Estimates, from a fitted model

ML-estimated modulus of compression [GPa]:
Er₂Ge₄H₆C₉N₁₆: 30.0
aluminum(II) oxide: 127
NaSi₀.₉₁Ge₀.₀₉: 25.4
Zr2Ti: 92
Cu₂Fe₃ (R3̄): 135
Li₀.₉₂Fe₀.₀₈: 15.8
LaSClO3: 55
Mn0.2Fe0.8: 140
B₆Ba₁₃H₈N₁₂: 45.6
S₉W₂Zn₃ (P2₁/m): 22.9
Na3La2(TlO3)3: 89
Fe₇Ge₁₆Ni: 135
Ta₃W: 217
Cu₄PdZr: 159
IrRh3: 289
K2Cu2O3: 46.7
Co₃Ge₅Tb₂: 122
Sr2CaCu2(YO4)2: 117
VFe0.95Ru0.05Sb: 121
C₂HgInN₃: 22.8
CMo₂Tl: 175
PdSb₃: 83
GeZn₂: 71
K2TbNi21F15: 107